Formula  Space group  Functional  Estimated electronic band gap [eV]
In2Rh4Se9S3  R3m  ML-HSE06 hybrid DFT  0.63
BiNiHfTe3 (bismuth nickel hafnium telluride)  Cmcm, #63  ML-HSE06 hybrid DFT  0.00
CuO$_6$RuSr  C2  ML-HSE06 hybrid DFT  1.40
As$_3$N$_2$P$_4$Rb$_6$S$_{21}$  Pna2$_1$  ML-HSE06 hybrid DFT  1.83